Estimates, from a fitted model

# ML-estimated total thermal conductivity [W/(m K)]; ML-estimated bulk modulus K [GPa]; ML-estimated linear thermal expansivity [10⁻⁶/K]; ML-estimated highest phonon frequency [cm⁻¹]; ML-estimated formation enthalpy [eV atom⁻¹]
NdSbS<sub>2</sub>O is 1.76 62 14.4 485 -1.83
Ge<sub>0.2</sub>IrSi<sub>0.8</sub> is 13.0 212 11.1 466 -0.62
Na<sub>4</sub>Mg<sub>0.8</sub>Mn<sub>0.2</sub>P<sub>2</sub> is 1.98 32.2 27.2 349 -0.57
Pb<sub>0.9</sub>Sn<sub>0.1</sub>S is 1.09 50 21.1 115 -0.50
Y<sub>3</sub>Gd<sub>5</sub>O<sub>12</sub> is 4.89 137 8.5 609 -3.84
HgSnAg<sub>2</sub>Te<sub>4</sub> is 0.80 39.8 7.0 183 -0.15
RePBr<sub>4</sub> is 1.51 13.3 25.4 502 -0.50
Sb<sub>1.3</sub>Bi<sub>0.7</sub>O<sub>3</sub> is 1.51 39.1 12.1 700 -1.40